Estimated by a model fitted to DFT

ML-r2SCAN+rVV10 predicts that a film of GeS (001) on SrMg₂As₂ (101̄1) has a work of separation of 0.39 J/m².